In place of calculations or measurements, all entries below give a machine-learned model's estimate of what the named method would yield. Some random noise has been added.

Applied to the Ag(111)-on-OsB2(210) (ruthenium diboride structure) interface carrying 3.8 P atoms per square nanometre (remark: this method has passed no lab check, and failed one on pairs that react), ML-r2SCAN+rVV10 gives the relaxed work of separation (impurity left on the energetically preferred surface) as 1.02 J/m².
Modelling the Mo_i defect immediately neighbouring a single Ag atom replacing Al in zinc-blende AlAs with ML-HSE06, one finds that the binding energy (energy released when two neutral defects form a neutral pair) is about 2.7 eV.
In this work, the minimum segregation energy (interface minus semiconductor interior, at the most favourable site) for Te on the Si sublattice at the interface of Ta3Au on Si(110) (remark: an idealized interface) at the ML-r2SCAN level is -1.81 eV.
At the ML-HSE06 level, the defect-pair binding energy (all species neutral, positive for attraction) for Sn substituting for Si in the first coordination shell of interstitial N in SiGe (F-43m) is 0.3 eV.
ML-r2SCAN | the interface between Cu(111) and Sr-ended orthorhombic perovskite-type SrZrO3(101) containing Si at 1/2 monolayer coverage (remark: not checked against measurements) | work of adhesion (energy per area to part the interface into relaxed surfaces, leaving the impurity where the energy is lower) | 1.0 J/m2
What does ML-r2SCAN give for the relaxed film-substrate work of separation of the Pt(111)/Pt-ended PtCoO2(0001) (delafossite structure) interface after the addition of 6.3 atoms/nm² of S (remark: not checked against measurements)? about 1.18 J/m².
For a system consisting of a cluster of three In substituted next to a vacancy in germanium after capturing Li at an interstitial site (remark: all defects neutral), the ML-HSE06 stepwise interstitial binding energy is 0.93 eV.
Question: For an overlayer of Pd(001) on TiN(001) (rock salt structure) with Cl at 1 monolayer coverage at the buried interface (remark: not checked against measurements), what is the work of separation in ML-r2SCAN? Answer: 1.2 J/m².
Result for Rh(001) in contact with spinel-type ZnGa2O4(001) across an interface containing 5.8 atoms/nm² of H (remark: this method failed a lab check: a work of adhesion's change between two substrates), ML-r2SCAN+rVV10 level, relaxed work of adhesion: 1.18 J/m².
The predicted binding energy (energy released when two neutral defects form a neutral pair) for the nearest-neighbour configuration of Au substituting for Zn and one Zr atom in an interstitial position in zinc-blende ZnSe, using ML-HSE06, is 3.26 eV.
